Surrogate-model predictions

Re(0001) in contact with ZnTiO3(10−14); ML-predicted r2SCAN+rVV10 (remark: this method failed a lab check: a work of adhesion's change between two substrates); work of separation W_sep: 1.75 J m⁻²
D019 Ti3Al(10-10)/monoclinic Ga2O3(100) junction; ML-predicted r2SCAN+rVV10 (remark: this method failed a lab check: work of separation); work of separation W_sep: 2.23 J m⁻²
hexagonal Ru(0001)/cubic Nb3Ge(111) junction; ML-predicted r2SCAN+rVV10; work of separation W_sep: 4.49 J m⁻²
tetragonal Nb4O5(100)/cubic CdF2(110) junction; ML-predicted r2SCAN+rVV10 (remark: this method failed a lab check: work of separation); work of separation W_sep: 2.42 J m⁻²
orthorhombic Ti3B4(001)/zircon-type CaCrO4(110) junction; ML-predicted r2SCAN+rVV10 (remark: this method failed a lab check: work of separation); work of separation W_sep: 2 J m⁻²
Fm-3m Fe3Al(110) on I4/mcm CuAl2(211); ML-predicted r2SCAN+rVV10; work of separation W_sep: 3.43 J m⁻²
Pnma PdSi(101) on P-3m1 CaMg2Sb2(0001); ML-predicted r2SCAN+rVV10 (remark: this method failed a lab check: work of separation); work of separation W_sep: 1.49 J m⁻²
hexagonal AlB2(10-11)/NaCl-type PaAs(100) junction; ML-predicted r2SCAN+rVV10; work of separation W_sep: 1.82 J m⁻²
face-centered cubic Au(100)/P-Ti3AlC(111) junction; ML-predicted r2SCAN+rVV10; work of separation W_sep: 4.02 J m⁻²
rhombohedral PtTe(0001)/cubic CaO(100) junction; ML-predicted r2SCAN+rVV10 (remark: this method failed a lab check: work of separation); work of separation W_sep: 0.56 J m⁻²
cubic ZrRh3(110)/γ-Mg2GeO4(110) junction; ML-predicted r2SCAN+rVV10 (remark: this method failed a lab check: work of separation); work of separation W_sep: 2.68 J m⁻²
orthorhombic TiGe2(010)/orthorhombic CaBr2(110) junction; ML-predicted r2SCAN+rVV10 (remark: this method failed a lab check: work of separation); work of separation W_sep: 0.37 J m⁻²
Pm-3m BaZrO3(110) on P4/nmm NdOCl(001); ML-predicted r2SCAN+rVV10; work of separation W_sep: 0.87 J m⁻²
tetragonal NbAs(001)/hexagonal ZrB2(10-11) junction; ML-predicted r2SCAN+rVV10; work of separation W_sep: 4.08 J m⁻²
Cd(0001) on Ni2Si(101) (Co2Si structure); ML-predicted r2SCAN+rVV10 (remark: this method has passed no lab check, and failed one on pairs that react); work of separation W_sep: 2 J m⁻²
orthorhombic Sr3Sn2O7(100)/tetragonal Ca2ZnN2(001) junction; ML-predicted r2SCAN+rVV10; work of separation W_sep: 0.77 J m⁻²
F-43m NiMnSb(100) on P63/mmc MoTe2(0001); ML-predicted r2SCAN+rVV10 (remark: this method failed a lab check: work of separation); work of separation W_sep: 1.05 J m⁻²
cubic PdCu3(110)/cubic ScPt3(100) junction; ML-predicted r2SCAN+rVV10; work of separation W_sep: 3.38 J m⁻²
face-centered cubic Pb(100)/GdFeO3-type SrRuO3(010) junction; ML-predicted r2SCAN+rVV10; work of separation W_sep: 1.37 J m⁻²
rutile-type RuO2(110)/body-centered cubic W(111) junction; ML-predicted r2SCAN+rVV10; work of separation W_sep: 4.27 J m⁻²
Fddd TiSi2(001) on P63mc PbI2(0001); ML-predicted r2SCAN+rVV10 (remark: this method failed a lab check: work of separation); work of separation W_sep: 0.58 J m⁻²
tetragonal Mo5Ge3(101)/3C-Ag(110) junction; ML-predicted r2SCAN+rVV10; work of separation W_sep: 2.2 J m⁻²
B32 LiGa(111)/tetragonal TaMoN(001) junction; ML-predicted r2SCAN+rVV10; work of separation W_sep: 1.34 J m⁻²
L12 TmIn3(100)/high-temperature BaGeO3(001) junction; ML-predicted r2SCAN+rVV10 (remark: this method failed a lab check: work of separation); work of separation W_sep: 1.01 J m⁻²